Estimated by a model fitted to DFT

{"compound": "Ta3Al2C(100)/Th(100) interface", "method": "estimated r2SCAN+rVV10", "work of separation W_sep [J/m²]": 3.55}
{"compound": "LaPd3(110)/Co2Si(100) interface", "method": "estimated r2SCAN+rVV10", "work of separation W_sep [J/m²]": 3.64}
{"compound": "ScAlN2(010) [wurtzite (10-10)]/AlF3(10-14) interface", "method": "estimated r2SCAN+rVV10", "work of separation W_sep [J/m²]": 2.28}
{"compound": "P4/mmm FePt(001) on P4/mmm K2PdCl4(100)", "method": "estimated r2SCAN+rVV10", "remark": "this method failed a lab check: work of separation", "work of separation W_sep [J/m²]": 0.09}